crystal  symmetry  method  widest gap in the phonon density of states [cm⁻¹]
tetragonal BeInAlTe4  I-4  ML-r2SCAN+rVV10  158
hexagonal RbHgCl3  P6_3/mmc  ML-r2SCAN+U+rVV10  26
tetragonal trimagnesium diarsenide (Mg3As2)  P4_2/nmc  ML-r2SCAN  8
hexagonal germanium(IV) sulfide (GeS2)  P6_3mc  ML-r2SCAN+rVV10  11
hexagonal Ga5C3N  P6_3/mmc  ML-r2SCAN  73
rhombohedral FeSbS4  R-3m  ML-r2SCAN+rVV10  4
monoclinic MgSi2O5  P2/c  ML-r2SCAN  101
monoclinic Al4Se3Te2  C2/m  ML-r2SCAN+rVV10  36
monoclinic AgCdGaTe3  Cm  ML-r2SCAN+rVV10  12
LaSrP  Pnma  ML-r2SCAN  19
orthorhombic BaH2TeO2F4  Pmn2_1  ML-r2SCAN  2111
cubic NiPdSn  F-43m  ML-r2SCAN  8